Source of all values: a machine-learned model estimating the named method's output, not calculations or measurements. Some random noise has been added.

With exchange and correlation described by surrogate r²SCAN, the segregation energy (final minus initial energy as the dopant leaves the semiconductor interior for the best interface site) for the In_Si substitutional defect in the interfacial region of Sn/Si(100) (remark: an idealized interface) is about -1.1 eV.
Modelling F on Ge's site next to Ru on Ge's site in diamond-cubic Ge (Fd-3m) with surrogate HSE06, one finds that the E$_{bind}$ for neutral pair from neutral constituents (positive if bound) is 1.54 eV.
Evaluating the segregation energy per dopant atom for an extra gold atom between lattice sites at the junction of CoSi<sub>2</sub> (fluorite type) and SiGe(110) (remark: an idealized interface) with surrogate r²SCAN gives -1.63 eV.
With the surrogate HSE06 functional, the binding energy (neutral pair from neutral constituents, > 0 is attractive) for a pair made of substitutional tin on the silicon site and substitutional strontium on the germanium site (SnSi–SrGe) in zinc-blende Si0.5Ge0.5 (an ordered alloy) works out to about 0.46 eV.
The surrogate r²SCAN result for the dopant segregation energy (positive if the dopant prefers the semiconductor interior to every interface site) of the iron interstitial where Nb meets SiGe(100) (remark: an idealized interface) is -2.2 eV.
[surrogate HSE06] The binding energy (positive if they attract) (between neutral defects) for the (Be<sub>Si</sub>–Pd<sub>Si</sub>) defect complex in zinc-blende Si<sub>0.5</sub>Ge<sub>0.5</sub> (ordered mixed crystal) is about 0.48 eV.
Question: For Pt on Si's site next to S on Si's site in zinc-blende SiGe (F-43m, an ordered alloy), what is the binding energy (positive if they attract) (between neutral defects) in surrogate HSE06? Answer: 1.4 eV.
If surrogate HSE06 is used for the (F_i + Y_Ti) complex in anatase titania (#141), the resulting pairing energy for neutral defects (positive = bound) is 1.14 eV.
Method: surrogate r²SCAN; property: interface segregation energy (referenced to the dopant inside the semiconductor, negative if the best interface site attracts it); structure: a substitutional magnesium atom at the interface between TiNi<sub>2</sub>Ga and Si(100) (remark: an idealized interface); value: -2.3 eV.
The surrogate r²SCAN value of the interfacial work of separation (both surfaces relaxed, impurity retained by the one that binds it more strongly) for the Sn(100)/SrO(110) (rock salt structure) stack with 3.6 boron atoms per square nanometre between the layers (remark: not checked against measurements) is 0.9 J/m^2.
The overall cluster binding energy (all species neutral, positive when more stable than the fully separated parts) obtained with surrogate HSE06 for the vacancy-centred Bi2V cluster in diamond cubic Si (Fd-3m) is 3.76 eV.
Question: For Ta<sub>2</sub>Si on Si(100) with substitutional beryllium at the interface (remark: an idealized interface), what is the segregation energy (energy change on moving the dopant from inside the semiconductor to its most stable interface site) in surrogate r²SCAN? Answer: -2.09 eV.
The surrogate r²SCAN result for the bulk-to-interface segregation energy of substitutional gallium at the EuSi<sub>2</sub> (ThSi2 type)/Si(110) interface (remark: an idealized interface) is -1.3 eV.
Entry for a layer of Ru(0001) on a substrate of Zr-terminated CaZrO<sub>3</sub>(010) (orthorhombic perovskite structure) with an amount of manganese equivalent to 1/3 ML sandwiched between them (remark: not checked against measurements): surrogate r²SCAN separation energy per unit area (after relaxation, impurity kept on the side that minimizes the energy) = about 2.1 J/m^2.
The value we adopt for the surrogate r2SCAN+rVV10 work of separation (relaxed separated slabs minus the joined interface, per unit area, with the impurity on its preferred side) of an interface holding 9.5e14 hydrogen atoms per square centimetre between Au(001) and SiO<sub>2</sub>(110) (rutile structure) (remark: this method failed a lab check: a work of adhesion's change between two substrates) is 0.4 J/m^2.
The surrogate HSE06 binding energy of the complex for neutral defects (energy cost of separating the pair) for Be on W's site next to interstitial Ta in 2H-WS2 (P63/mmc) is 5.5 eV.
